Estimated by a model fitted to DFT

ML-predicted r2SCAN+rVV10 gives a film of CuAu3(100) [Pm-3m] on MnF2(100) [P4_2/mnm] (remark: this method failed a lab check: work of separation) a work of separation of 0.62 J m-2.
ML-predicted r2SCAN+rVV10 predicts that a film of CuTe(001) [Pmmn] on SrSb2O6(10-11) [P-31m] (remark: this method failed a lab check: work of separation) has a work of separation of 0.29 J m-2.